Surrogate-model predictions

Fm-3m DyH2(110) on Im-3m V(110) was studied in ML-estimated r²SCAN+rVV10, where its W_sep equals 2.45 J/m2.

Co2FeSi(111) deposited on RuB2(100) was studied in ML-estimated r²SCAN+rVV10, where its W_sep equals 4.51 J/m2.

Within ML-estimated r²SCAN+rVV10, TiSi2(010) [Cmcm] deposited on HfMo2(100) is found to have a W_sep of 4.24 J/m2.

Within ML-estimated r²SCAN+rVV10, a film of Os(0001) on Ti-terminated 211 MAX-type Ti2SnC(0001) (remark: this method has passed no lab check, and failed one on pairs that react) is found to have a W_sep of 5.74 J/m2.

Within ML-estimated r²SCAN+rVV10, CoGa3(001) deposited on cubic NbN(100) is found to have a W_sep of 2.16 J/m2.

Mo3B2(110) deposited on Al(110) was studied in ML-estimated r²SCAN+rVV10, where its W_sep equals 3.78 J/m2.

Within ML-estimated r²SCAN+rVV10, Pmmn RuB2(100) on Pm-3m SrTl(110) is found to have a W_sep of 2.12 J/m2.

tetragonal GeO2(100) deposited on RbLuSe2(10-14) was studied in ML-estimated r²SCAN+rVV10, where its W_sep equals 0.61 J/m2.

Within ML-estimated r²SCAN+rVV10, Fm-3m NaBr(100) on R-3m LiRhO2(10-14) is found to have a W_sep of 0.58 J/m2.

Within ML-estimated r²SCAN+rVV10, Cd(0001) deposited on MgMoN2(0001) (remark: this method failed a lab check: work of separation) is found to have a W_sep of 1.45 J/m2.

GeS(100) deposited on CuAlTe2(001) was studied in ML-estimated r²SCAN+rVV10, where its W_sep equals 0.28 J/m2.

Cs(110) deposited on Ti3O(0001) was studied in ML-estimated r²SCAN+rVV10, where its W_sep equals 0.92 J/m2.